Surrogate-model predictions

Compound, Space group, System, Method, Remark, Result
CaF2, Fm-3m, Co atom at an interstitial site next to a F atom at an interstitial site, estimated HSE06, -, association energy for Co_i(+2) + F_i(-1) → Co_i–F_i(+1) 1.27 eV
monoclinic ZrO2, P21/c, complex of one P atom in place of a host O atom and one Y atom in place of a host Zr atom at nearest-neighbour separation, ML-predicted HSE06, shallow levels aren't counted, energy of the +6/+4 transition above the valence band top 1.57 eV
4H-silicon carbide, -, vanadium in an interstitial position next to a silver-on-carbon substitution, estimated HSE06 hybrid DFT, -, binding energy E_b for Ag_C (q = -2) + vanadium_i (q = +1) -> (Ag_C-vanadium_i) (q = -1) (energy released on pairing) 2.86 eV
zinc-blende InP, -, Ga on In's site next to a vacancy of In, estimated HSE06, -, binding energy (attraction positive) for Ga_In(0) + v_In(0) → Ga_In–v_In(0) 0.1 eV
wurtzite GaN, P63mc, F on N's site next to interstitial O, estimated HSE06, -, pair binding energy (F_N(+2) + O_i(-2) → F_N–O_i(0)) 4.31 eV
cubic GaAs, -, Fe_i interstitial beside carbon replacing a gallium atom, surrogate HSE06, shallow levels aren't counted, thermodynamic 0/-1 level above the valence band 1.15 eV
α-quartz SiO2, -, P_O-Na_i pair, estimated HSE06, -, binding energy (positive if they attract) (P_O(0) + Na_i(+1) → P_O–Na_i(+1)) 0.26 eV
zircon-type ZrSiO4, -, 1NN complex of the Cl interstitial with Nb at a site normally held by Si, ML-estimated HSE06, shallow levels aren't counted, 0/-1 ionization level above the VBM 5.01 eV
zinc-blende ZnSe, F-43m, P_Zn substitutional defect directly beside an interstitial H atom, surrogate HSE06, -, binding energy (positive if they attract) (P_Zn(+1) + H_i(-1) → P_Zn–H_i(0)) 1.52 eV
MoS2, P63/mmc, "+2 state of Ni interstitial, bulk 2H", ML-predicted r2SCAN, -, long-range migration barrier 1.02 eV
bulk 2H-WS2, -, nearest-neighbor pair of a vacancy on the S site and La in place of one W atom, estimated HSE06, shallow levels aren't counted, "0/-1 level, VBM-referenced 0.66 eV"
cubic GaP, -, single O interstitial next to the Mo_Ga substitutional defect, ML-HSE06, -, binding energy (positive if they attract) (between neutral defects) 0.28 eV
baddeleyite-type HfO2, -, vacancy left by a missing Hf atom immediately neighbouring interstitial K, ML-estimated HSE06, shallow levels aren't counted, thermodynamic -1/-3 level above the valence band 1.91 eV
rutile SnO2, P42/mnm, nearest-neighbour configuration of a single Te atom replacing O and one Hf atom in place of a host Sn atom, estimated HSE06, shallow levels aren't counted, transition level above valence band (+2/0) 1.36 eV
zinc-blende SiGe, F-43m, "nearest-neighbor pair of Sb at a Ge site and Hf in place of one Si atom, an ordered alloy", estimated HSE06, -, energy released by the reaction Hf_Si(0) + Sb_Ge(+1) → Hf_Si–Sb_Ge(+1) 0.16 eV
2H-WSe2, -, Ti in place of one W atom beside Nb replacing a W atom, estimated HSE06, -, binding energy (positive if they attract) (Nb_W(-1) + Ti_W(-2) → Nb_W–Ti_W(-3)) -1.05 eV
"hafnon, HfSiO4", -, W at a site normally held by Si adjacent to substitutional S on the O site, ML-HSE06, shallow levels aren't counted, ε(+1/0) above the valence band maximum 4.12 eV
wurtzite ZnO, P63mc, "extra, interstitial Li atom beside As on the O site", ML-predicted HSE06, -, "complex binding energy, As_O(+1) + Li_i(+1) → As_O–Li_i(+2) -0.08 eV"
Nb, -, "Ag_Nb-V_Nb pair, bcc", estimated r2SCAN, -, activation energy for migration 1.11 eV
α-Ge, -, Be on the Ge site paired with S replacing a Ge atom, ML-estimated HSE06, -, binding energy in the neutral charge state 2.16 eV
wurtzite AlN, P63mc, Li on Al's site next to Si on N's site, ML-HSE06, -, binding energy (Fermi level at the valence band's top) 6.42 eV
quartz-type GeO2, -, Nb at a site normally held by Ge immediately neighbouring the Ca-on-Ge substitution, surrogate HSE06, -, complex binding energy with E_F at mid-gap 1.79 eV
bixbyite Y2O3, -, "vacant oxygen site paired with an extra, interstitial iron atom", ML-HSE06, -, "complex binding energy, v_O(0) + Fe_i(0) → v_O–Fe_i(0) 0.65 eV"
θ-Al2O3, -, Sn_Al substitutional defect immediately neighbouring an interstitial Li atom, ML-predicted HSE06, shallow levels aren't counted, ε(0/-2) referenced to the valence band edge 6.43 eV
zinc-blende ZnS, -, O_i defect paired with the Hf_Zn substitutional defect at nearest-neighbour distance, estimated HSE06, -, binding energy of the neutral pair 3.46 eV
β-Ga2O3, -, Al on Ga's site next to Nb on Ga's site, surrogate HSE06, -, fixed-charge binding energy (q = +1) 0.02 eV
SrTiO3, I4/mcm, "Ni on interstitial sites [+2], tetragonal", ML-predicted HSE06, -, migration barrier 1.86 eV
InGaZnO4, P2/m, "S_O-V_In complex, an ordered alloy", ML-predicted HSE06, -, energy gain upon S_O(+1) + v_In(0) → S_O–v_In(+1) 4.92 eV
diamond cubic Si, Fd-3m, single Zn atom replacing Si with the Mn_i defect as its nearest neighbour, surrogate HSE06, shallow levels aren't counted, thermodynamic +1/0 level above the valence band 0.43 eV
Cu2O, Pn-3m, In on Cu's site next to Si on Cu's site, ML-HSE06, -, binding energy of the pair in charge state 0 0.3 eV
rutile TiO2, P42/mnm, substitutional C on the Ti site immediately neighbouring one C atom in place of a host O atom, estimated HSE06, -, binding energy (positive if they attract) (C_O(+2) + C_Ti(0) → C_O–C_Ti(+2)) 3.09 eV
rock-salt MgO, -, "beryllium replacing a magnesium atom paired with an extra, interstitial beryllium atom", ML-estimated HSE06, -, "energy lowering upon pairing, Be_Mg(0) + Be_i(+2) → Be_Mg–Be_i(+2) 1.06 eV"